Calculated results with some random noise added

We ran approximate HSE06 on a vacant gallium site beside calcium substituting for gallium in β-Ga2O3 (remark: Ca_Ga–v_Ga(+3) can rearrange into a lower defect; the host may rearrange around Ca_Ga–v_Ga(+3); Ca_Ga–v_Ga(0) can rearrange into a lower defect; Ca_Ga–v_Ga can rearrange into a lower defect) and found that its E(+3/0) − E_VBM is 0.17 eV.
When B on the Si sublattice next to the H_i defect in α-quartz SiO2 is calculated with approximate HSE06, the energy of the +1/0 transition above the valence band top is -0.05 eV.
When W substituting for Hf as a nearest neighbour of substitutional C on the O site in monoclinic HfO2 is calculated with approximate HSE06 (remark: some electrons of C_O–W_Hf(-4) may be the host's own; C_O–W_Hf can rearrange into a lower defect), the transition level for -3/-4 relative to the VBM is 6.07 eV.
We ran approximate HSE06 on a single P atom replacing N immediately neighbouring a single N vacancy in hexagonal GaN and found that its energy of the 0/-1 transition above the valence band top is 3.05 eV.
We ran approximate HSE06 on a V_As vacancy beside C in place of one As atom in zinc-blende AlAs (F-43m) and found that its transition level above valence band (0/-2) is 1.72 eV.
When gallium replacing an arsenic atom beside a carbon atom occupying an arsenic site in zinc-blende GaAs is calculated with approximate HSE06, the +1/0 level, VBM-referenced is 0.72 eV.
We ran approximate HSE06 on a F_O substitution paired with La substituting for Hf in HfZrO4 (Pc) (an ordered alloy) and found that its position of the +1/0 level above the VBM is 0.48 eV.
We ran approximate HSE06 on carbon on the oxygen site in alpha-Al2O3 (R-3c) and found that its transition level for +2/0 relative to the VBM is 2.93 eV.
When a H_i interstitial beside the O vacancy in wurtzite ZnO is calculated with approximate HSE06 (remark: the atom fills the vacancy), the transition level above valence band (+3/+1) is 0.46 eV.
When substitutional N on the O site next to substitutional Ti on the Hf site in hafnon, HfSiO4 is calculated with approximate HSE06, the thermodynamic +2/+1 level above the valence band is 1.31 eV.